# Properties predicted by machine learning (not first-principles results)

a (001)-oriented BaTb2S4 surface (Pnma) was studied in ML-r²SCAN+rVV10, where its γ_surf equals 0.81 J/m^2.
Within ML-DFT-r2SCAN, the (11-1) surface of Ba4Pt2Ga3 (C2/m) is found to have a γ_surf of 0.48 J/m^2.
a (100)-oriented GaNb2Te4 surface (C2/m) was studied in ML-r²SCAN+rVV10, where its γ_surf equals 0.23 J/m^2.
a (210)-oriented Cd2Si2As3Sb surface (C2) was studied in ML-r²SCAN+rVV10, where its γ_surf equals 0.71 J/m^2.
The (10-10) surface of Mg2Ge (P-62m) was studied in ML-DFT-r2SCAN, where its γ_surf equals 0.85 J/m^2.
Within ML-DFT-r2SCAN, the (001) surface of CuFe2O4 (Pnma) is found to have a γ_surf of 1.05 J/m^2.
Within ML-DFT-r2SCAN, the (10-10) surface of Ca5V3O12Cl (P63/m) is found to have a γ_surf of 0.70 J/m^2.
a (10-1)-oriented Y3Hf2Mn surface (C2) was studied in ML-DFT-r2SCAN, where its γ_surf equals 1.19 J/m^2.